ML-r2SCAN+rVV10 with HSE06 band edges gives Ni(Co) in Ca2CoAlS5 (Cmc21, #36) (remark: further charges may be stable) a transition level above valence band (0/-1) of 1.17 eV.

ML-DFT (r2SCAN) predicts that Ca8Pt2Ga (C2/m, #12) has an estimated band gap of 0.00 eV.